amorphous 75TiO₂·25HfO₂ by ML-r²SCAN (remark: a learned potential made the glass) => total dielectric constant (electronic + ionic) 27.5
P₅Re₂ (P-1), (10-2)-oriented surface by ML-r²SCAN+rVV10 => E_surf 1.74 J/m²